Surrogate-model predictions

La2O3(0001) (A-type sesquioxide structure)–Pd(001) interface by ML-predicted r2SCAN+rVV10 (remark: this method failed a lab check: a work of adhesion's change between two substrates) => work of separation 1.33 J/m²
Ir3Si(101) on top of Li2AgSb(110) by ML-predicted r2SCAN+rVV10 (remark: this method failed a lab check: work of separation) => work of separation 2.4 J/m²
cubic La2O3(110) on top of Si(110) by ML-predicted r2SCAN+rVV10 => work of separation 1.91 J/m²
Ta(111) on top of RbSmSe2(10-11) by ML-predicted r2SCAN+rVV10 (remark: this method failed a lab check: work of separation) => work of separation 1.31 J/m²
Ir3Si(001) on top of Ru7B3(10-10) by ML-predicted r2SCAN+rVV10 => work of separation 4.65 J/m²
BaCu2O2(100) on top of MgNb2O6(100) by ML-predicted r2SCAN+rVV10 => work of separation 1.66 J/m²
BaMoO3(110) on top of Sn(100) by ML-predicted r2SCAN+rVV10 => work of separation 0.84 J/m²
P6/mmm HfB2(0001) on I4/mmm KrF2(112) by ML-predicted r2SCAN+rVV10 (remark: this method failed a lab check: work of separation) => work of separation 8.05 J/m²